Machine-learning estimates, not calculations

## La (001)/LaInO3 (001) interface
ML-predicted r2SCAN+rVV10 results
remark: this method failed a lab check: a work of adhesion's change between two substrates
work of separation: 3.07 J/m²

## I4/mcm Mo5Si3(110) on Fm-3m Co(110)
ML-predicted r2SCAN+rVV10 results
work of separation: 4.87 J/m²

## cubic BaSnO3 (110) grown on chalcopyrite CuAlTe2 (110)
ML-predicted r2SCAN+rVV10 results
work of separation: 1.51 J/m²

## hexagonal MoN (10-10) grown on cubic NiMnSb (100)
ML-predicted r2SCAN+rVV10 results
work of separation: 3.2 J/m²

## Ga (010)/V2C (111) interface
ML-predicted r2SCAN+rVV10 results
remark: this method has passed no lab check, and failed one on pairs that react
work of separation: 3.06 J/m²

## Pm-3m HoMg(110) on Fm-3m RbF(100)
ML-predicted r2SCAN+rVV10 results
remark: this method failed a lab check: work of separation
work of separation: 0.48 J/m²

## tetragonal Ba2SnO4 (001) grown on cubic AlP (110)
ML-predicted r2SCAN+rVV10 results
work of separation: 0.8 J/m²

## cubic PbTe (110) grown on rhombohedral KLaO2 (0001)
ML-predicted r2SCAN+rVV10 results
work of separation: 0.32 J/m²